Machine-learning estimates, not calculations

With ML-predicted DFT-HSE06, we obtain for Na on Sc's site next to P on O's site in bixbyite Sc2O3 an association energy (energy released on pairing) for (Na_Sc–P_O)³⁻ from Na_Sc²⁻ + P_O⁻ of -0.49 eV.
Calculations on the nitrogen–arsenic complex (N_O–As_Hf) in monoclinic hafnium oxide with estimated DFT-HSE06 yield an association energy (energy released on pairing) for n-type limit, EF = Ec of -0.63 eV.
With estimated DFT-HSE06, we obtain for the sulfur–fluorine complex (S_C–F_C) in 4H-silicon carbide an association energy (energy released on pairing) for neutral pair from neutral constituents of 1.71 eV.
With estimated DFT-HSE06, we obtain for interstitial Cr next to interstitial Li in diamond-cubic Ge [Fd-3m] (remark: shallow levels aren't counted) a transition level ε(2+/+) measured down from the CBM of 0.42 eV.
Calculations on Cu migration by the vacancy mechanism in In2O3 [Ia-3] (bixbyite, on In's site, paired with a vacancy of In, charge -5) with surrogate DFT-HSE06 yield a migration barrier of 1.83 eV.
Calculations on the hafnium–carbon complex (Hf_Ga–C_Ga) in gallium nitride with ML-DFT-HSE06 yield an association energy (energy released on pairing) for neutral pair from neutral constituents of 0.73 eV.
With surrogate DFT-HSE06, we obtain for the tin–sulfur complex (Sn_Mg–S_O) in magnesium oxide (remark: shallow levels aren't counted) an acceptor ionization energy (0/-) of 6.31 eV.
With estimated DFT-HSE06, we obtain for interstitial Mn next to interstitial O in alpha-Al2O3 [R-3c] an association energy (energy released on pairing) for neutral pair from neutral constituents of 3.23 eV.
With ML-estimated DFT-HSE06, we obtain for the tungsten–indium complex (W_Hf–In_Hf) in HZO [No. 7] (atomically ordered alloy) an association energy (energy released on pairing) for (In_Hf–W_Hf)²⁺ from In_Hf⁰ + W_Hf²⁺ of 0.19 eV.
Calculations on migration of the cadmium interstitial in aluminum nitride (neutral charge state) with ML-predicted DFT-r2SCAN yield a migration barrier of 0.46 eV.
With surrogate DFT-HSE06, we obtain for Ga on O's site next to Zr on Zn's site in wurtzite ZnO [P63mc] an association energy (energy released on pairing) for (Ga_O–Zr_Zn)³⁺ from Ga_O⁺ + Zr_Zn²⁺ of -0.63 eV.
Calculations on the antimony–phosphorus complex (Sb_Mo–P_S) in 2H-molybdenum disulfide with surrogate DFT-HSE06 (remark: shallow levels aren't counted) yield an acceptor ionization energy (0/-) of 0.16 eV.
With estimated DFT-HSE06, we obtain for the potassium–vacancy complex (K_i–V_Si) in alpha-quartz silica an association energy (energy released on pairing) for n-type limit, EF = Ec of 2.8 eV.
Calculations on the vacancy–tin complex (V_Ge–Sn_Ge) in zinc-blende SiGe (atomically ordered alloy) with ML-predicted DFT-HSE06 yield an association energy (energy released on pairing) for (Sn_Ge–V_Ge)⁻ from Sn_Ge⁰ + V_Ge⁻ of 0.44 eV.
Calculations on the indium–cadmium complex (In_Y–Cd_Y) in bixbyite yttrium oxide with surrogate DFT-HSE06 yield an association energy (energy released on pairing) for (Cd_Y–In_Y)⁺ from Cd_Y⁺ + In_Y⁰ of 0.34 eV.
With ML-estimated DFT-HSE06, we obtain for C on Zr's site next to Re on Zr's site in ZrSiO4 [I41/amd] (remark: shallow levels aren't counted) a transition level ε(-/2-) measured from the VBM of 4.78 eV.